These calculated values have been blurred a little, so none is exact

m-HfO2, Ca atom occupying a Hf site beside Ca at a Hf site by approximate HSE06 (remark: the host may rearrange around Ca_Hf–Ca_Hf(0); the host may rearrange around Ca_Hf(0)) => complex binding energy, Ca_Hf(0) + Ca_Hf(0) → Ca_Hf–Ca_Hf(0) 0.62 eV
SiC, Ru interstitial [0], 4H by approximate r2SCAN => activation energy for migration (within the (0 0 1) plane) 1.58 eV
β-Ga2O3, carbon in place of one oxygen atom paired with germanium in place of one gallium atom by approximate HSE06 (remark: C_O–Ge_Ga(+5) may not be converged; the host may rearrange around C_O–Ge_Ga(+5)) => energy lowering upon pairing, C_O(+4) + Ge_Ga(+1) → C_O–Ge_Ga(+5) -1.5 eV